Machine-learning estimates, not calculations

Q: What does ML-estimated r²SCAN+rVV10 give for a Mo(110) coating on Fe2P-structured Pd$_2$Si(0001) (remark: this method has passed no lab check, and failed one on pairs that react)?
A: The interface separation energy is 3.87 J/m2.

Task: estimate the ML-estimated r²SCAN+rVV10 result for tetragonal HfH$_2$(101)/orthorhombic InVO$_4$(010) (remark: this method failed a lab check: work of separation).
Answer: work of separation per unit area 1.97 J/m2

Task: estimate the ML-estimated r²SCAN+rVV10 result for tetragonal Mo$_3$B$_2$(100)/zircon-type HfSiO$_4$(100) (remark: this method failed a lab check: work of separation).
Answer: work of separation per unit area 1.89 J/m2

Task: estimate the ML-estimated r²SCAN+rVV10 result for tetragonal VNi$_3$(112)/hexagonal TaS$_2$(0001).
Answer: work of separation per unit area 2.25 J/m2

Q: What does ML-estimated r²SCAN+rVV10 give for tetragonal MoSi$_2$(001)/hexagonal HfB$_2$(0001)?
A: The work of separation per unit area is 4.95 J/m2.

Q: What does ML-estimated r²SCAN+rVV10 give for tetragonal NbAs(103)/monoclinic TiS$_3$(001) (remark: this method failed a lab check: work of separation)?
A: The work of separation per unit area is 0.76 J/m2.

Q: What does ML-estimated r²SCAN+rVV10 give for orthorhombic PtSi(011)/tetragonal Nb$_{21}$S$_8$(100)?
A: The work of separation per unit area is 3.08 J/m2.

Q: What does ML-estimated r²SCAN+rVV10 give for tetragonal Hf$_3$Si$_2$(100)/tetragonal NbPd$_3$(001)?
A: The work of separation per unit area is 4.2 J/m2.